Estimates for ideal, clean interfaces

surrogate r2SCAN+rVV10 predicts that hexagonal NbAu2(10-10)/cubic RuSi(110) (remark: this method failed a lab check: work of separation) has a work of interfacial separation of 4.4 J/m². surrogate r2SCAN+rVV10 gives cubic Sc3InN(100)/orthorhombic Ag2SiO3(001) (remark: this method failed a lab check: work of separation) a work of interfacial separation of 3 J/m². surrogate r2SCAN+rVV10 predicts that P2/c ScNbO4(110) on Pna21 MgSiN2(010) has a work of interfacial separation of 1.9 J/m². surrogate r2SCAN+rVV10 gives bcc Cr(100)/cubic K2PtCl6(100) (remark: this method failed a lab check: work of separation) a work of interfacial separation of 1.3 J/m². surrogate r2SCAN+rVV10 gives C49 ZrSi2(010)/monoclinic Bi2O3(010) (remark: this method failed a lab check: work of separation) a work of interfacial separation of 1.7 J/m². surrogate r2SCAN+rVV10 predicts that hexagonal Sr(0001)/zircon-type CaCrO4(100) (remark: this method failed a lab check: work of separation) has a work of interfacial separation of 2.5 J/m². surrogate r2SCAN+rVV10 gives monoclinic BiSe2(100)/rock-salt MgO(100) a work of interfacial separation of 0.4 J/m². surrogate r2SCAN+rVV10 gives hexagonal Hf5Si3(10-10)/cubic ZnSe(110) (remark: this method failed a lab check: work of separation) a work of interfacial separation of 2.2 J/m². surrogate r2SCAN+rVV10 predicts that tetragonal CuAl2(110)/tetragonal Hf2Ge(101) has a work of interfacial separation of 2.9 J/m². surrogate r2SCAN+rVV10 gives cubic Ge(111)/trigonal Nd2O2S(0001) a work of interfacial separation of 0.8 J/m². surrogate r2SCAN+rVV10 gives CrB-type TaB(111)/orthorhombic SrSn(010) a work of interfacial separation of 1.4 J/m². surrogate r2SCAN+rVV10 gives Pm-3m ErMg(110) on Fddd BaAu2P4(001) (remark: this method failed a lab check: work of separation) a work of interfacial separation of 2.6 J/m². surrogate r2SCAN+rVV10 gives cubic LaSe(100)/orthorhombic Li2PdO2(001) (remark: this method failed a lab check: work of separation) a work of interfacial separation of 1 J/m². surrogate r2SCAN+rVV10 gives cubic ZnS(110)/tetragonal MgF2(110) a work of interfacial separation of 0.3 J/m². surrogate r2SCAN+rVV10 gives Na(110) deposited on Sc-terminated aluminium diboride-structured ScB2(0001) (remark: this method has passed no lab check, and failed one on pairs that react) a work of separation (WoS) of 1.1 J/m². surrogate r2SCAN+rVV10 predicts that Ce(001) deposited on rock salt-structured TiN(110) (remark: this method has passed no lab check, and failed one on pairs that react) has a work of separation (WoS) of 3.4 J/m². surrogate r2SCAN+rVV10 predicts that Mg(0001) deposited on zircon-structured YVO4(110) (remark: this method failed a lab check: a work of adhesion's change between two substrates) has a work of separation (WoS) of 0.8 J/m². surrogate r2SCAN+rVV10 predicts that cubic VH2(111)/hexagonal Zr5Si3(0001) has a work of interfacial separation of 2.7 J/m². surrogate r2SCAN+rVV10 predicts that CsCl-type PrHg(110)/tetragonal Si3Ge(110) [diamond structure (100)] (remark: this method failed a lab check: work of separation) has a work of interfacial separation of 2.2 J/m². surrogate r2SCAN+rVV10 gives I-42d CuInS2(110) on Pnma LaScO3(100) a work of interfacial separation of 1.1 J/m². surrogate r2SCAN+rVV10 predicts that tetragonal CuAl2(110)/cubic Fe(110) has a work of interfacial separation of 4 J/m². surrogate r2SCAN+rVV10 gives Pm-3m ScF3(110) on Ibam SiSe2(010) a work of interfacial separation of 0.2 J/m². surrogate r2SCAN+rVV10 predicts that Fd-3m HfW2(111) on Pm-3m HfIr3(111) has a work of interfacial separation of 6.1 J/m². surrogate r2SCAN+rVV10 predicts that trigonal AlPO4(0001)/orthorhombic CaBr2(110) has a work of interfacial separation of 0.6 J/m². surrogate r2SCAN+rVV10 predicts that B2 ErMg(100)/tetragonal Sn(101) has a work of interfacial separation of 2.5 J/m². surrogate r2SCAN+rVV10 gives orthorhombic PdSe2(001)/orthorhombic LaYO3(100) a work of interfacial separation of 0.6 J/m². surrogate r2SCAN+rVV10 predicts that bcc Cr(100)/rhombohedral GeSb2Te4(0001) (remark: this method failed a lab check: work of separation) has a work of interfacial separation of 1.7 J/m². surrogate r2SCAN+rVV10 gives I4/m Ti5Te4(100) on R-3m Bi2Se3(0001) (remark: this method failed a lab check: work of separation) a work of interfacial separation of 0.3 J/m². surrogate r2SCAN+rVV10 predicts that cubic HfRu(111)/hexagonal Ti2InN(0001) has a work of interfacial separation of 4.7 J/m². surrogate r2SCAN+rVV10 gives P63/mmc Pt2Si3(10-10) on R-3m CaUO4(01-12) (remark: this method failed a lab check: work of separation) a work of interfacial separation of 2.1 J/m². surrogate r2SCAN+rVV10 predicts that anti-ThCr2Si2-type Gd2BiO2(103)/rhombohedral Ba2BiSbO6(10-14) (remark: this method failed a lab check: work of separation) has a work of interfacial separation of 1.5 J/m². surrogate r2SCAN+rVV10 predicts that P63/mmc Ti3SiC2(10-12) on P-4m2 CdZnTe2(112) [zincblende (110)] (remark: this method failed a lab check: work of separation) has a work of interfacial separation of 1.1 J/m².